Estimates for ideal, clean interfaces

crystal  method  remark  work of separation (WoS) [J/m2]
film of CoSi (100) [P2_13] on BaO2 (001) [I4/mmm]  ML-r2SCAN+rVV10  this method failed a lab check: work of separation  1.96
film of Nb3Si2 (100) [P4/mbm] on Al (111) [Fm-3m]  ML-r2SCAN+rVV10  -  3.3
film of Nb (110) [Im-3m] on CuPN2 (100) [I-42d]  ML-r2SCAN+rVV10  this method failed a lab check: work of separation  3.65
P4/mbm YB4(100) on P63/mcm Zr5Al3C(0001)  ML-r2SCAN+rVV10  -  3.66
film of WTe2 (001) [Pmn2_1] on MoP (10-10) [P-6m2]  ML-r2SCAN+rVV10  -  0.51
film of SrSnO3 (101) [Pnma] on RbAu (100) [Pm-3m]  ML-r2SCAN+rVV10  -  1.23
Pm-3m LaAlO3(110) on Pnma CaTiO3(100)  ML-r2SCAN+rVV10  -  3.34
film of PdTe2 (0001) [P-3m1] on ZrTe (10-11) [P-6m2]  ML-r2SCAN+rVV10  -  1.94
film of ZrIr3 (100) [Pm-3m] on Zr5Al3C (10-10) [P6_3/mcm]  ML-r2SCAN+rVV10  -  5.79
P63/mmc Tb(10-10) on Pm-3m SrTiO3(110)  ML-r2SCAN+rVV10  this method failed a lab check: work of separation  2.21
film of TaSe3 (001) [P2_1/m] on HfO2 (110) [Fm-3m]  ML-r2SCAN+rVV10  this method failed a lab check: work of separation  0.54
film of YPt2 (111) [Fd-3m] on Ni3C (10-14) [R-3c]  ML-r2SCAN+rVV10  -  3.81